# Estimates from a network trained on simulations for known or invented materials

Q: What does ML-r2SCANh give for Ag2 F8 Mg1 (P2_12_12) (remark: without LO-TO splitting)?
A: The highest Γ-point phonon frequency is 645 1/cm.

Task: estimate the ML-DFT-r2SCAN result for the (01-1) Nd2 S2 Sc2 Se2 Te3 surface (P-1).
Answer: γ_surf 0.32 J m-2

Q: What does ML-DFT-r2SCAN give for the (10-14) In1 O3 Pr1 surface (R-3c) (remark: 4f levels left out)?
A: The ionisation energy is 6.09 eV.

Q: What does ML-r2SCAN+U give for Cr2 Cu1 Ni1 O12 Te2 (P4_2nm)?
A: The ΔH_f is -1.45 eV atom⁻¹.

Task: estimate the ML-r2SCAN+D3 result for non-crystalline S0.32Ge0.24As0.2Ga0.14Sb0.1 (remark: a learned potential made the glass).
Answer: predicted electronic band gap ignoring tail states 1.43 eV

Q: What does ML-r2SCAN+rVV10 give for P21/c Co2Al9(101) on Cmcm CaTi2O4(001) (remark: this method failed a lab check)?
A: The interface separation energy is 2.00 J m-2.

Task: estimate the ML-DFT-r2SCAN result for the (0001) Nb2 O9 Sr4 surface (P-3c1).
Answer: ionisation energy 3.01 eV

Q: What does ML-r2SCAN+rVV10 give for non-crystalline Ta0.87La0.09Bi0.04Ox (remark: a learned potential made the glass)?
A: The energy of formation from the elements is -3.06 eV atom⁻¹.

Task: estimate the ML-r2SCAN with HSE06 band edges result for the Sc5Si3/Si (110) metal-semiconductor junction, with Pt segregation (remark: this method failed a lab check).
Answer: electron injection barrier 0.37 eV

Task: estimate the ML-r2SCAN+rVV10 result for the (010) In2 S3 surface (Cc) (from the bulk band edges).
Answer: ionisation energy 6.21 eV

Task: estimate the ML-r2SCAN with HSE06's shift result for non-crystalline tin indium gallium oxide (In/(Sn+In+Ga) = 0.34, Ga/(Sn+In+Ga) = 0.19) (remark: a learned potential made the glass; this method failed a lab check).
Answer: predicted Tauc gap 2.25 eV

Task: estimate the ML-DFT-r2SCAN result for Al1 Be1 O4 V1 (Pnma).
Answer: average electron effective mass 7.7 m_e

Q: What does ML-DFT-r2SCAN give for MoMn2Pd9 (P4/mmm)?
A: The Drude plasma frequency is 3.21 eV.

Q: What does ML-DFT-r2SCAN give for Ba7Sr5W4N16 (P21)?
A: The K_0 is 62 GPa.

Q: What does ML-r2SCAN with HSE06's shift give for amorphous Si44Sn41Zn8In7 oxide (remark: a learned potential made the glass; this method failed a lab check)?
A: The predicted Tauc gap is 3.41 eV.

Task: estimate the ML-r2SCAN+rVV10 with HSE06 band edges result for I4/mmm Ba2SnO4(001) on Pmc21 AlInN2(100) [wurtzite (11-20)].
Answer: valence band offset E_v(film) − E_v(substrate) -2.15 eV

Task: estimate the ML-r2SCAN+rVV10 result for Au3 In3 Se7 Tl1 (Cmcm) (remark: without LO-TO splitting).
Answer: highest Γ-point phonon frequency 222 1/cm

Q: What does ML-DFT-r2SCAN give for Ba6 Mg19 P4 (P1)?
A: The predicted bandgap energy is 0.00 eV.

Task: estimate the ML-r2SCAN with HSE06 band edges result for an Ag atom occupying a Zn lattice site in S3 Sr2 Zn1 (Pnma) (remark: further charges may be stable).
Answer: trap level E_t − E_v (0/+) 0.50 eV

Q: What does ML-DFT-r2SCAN give for non-crystalline Zn0.56Ge0.2Ga0.15In0.09Ox (remark: a learned potential made the glass)?
A: The ε(0) is 11.9.

Task: estimate the ML-DFT-r2SCAN result for the (110) Ag3 Li13 surface (Pm-3m).
Answer: r²SCAN ΔE_ads(O) -2.77 eV

Task: estimate the ML-DFT-r2SCAN result for the (100) Al1 Au2 Hf1 surface (I4/mmm).
Answer: workfunction 4.52 eV

Q: What does ML-DFT-HSE06 give for amorphous Sb36Te64 (remark: a learned potential made the glass)?
A: The predicted electronic band gap ignoring tail states is 1.16 eV.

Q: What does ML-r2SCAN with HSE06 band edges give for N vacancy in Mg2GeSiN4 (I-4) (remark: further charges may be stable)?
A: The trap level E_t − E_v (0/+) is 3.36 eV.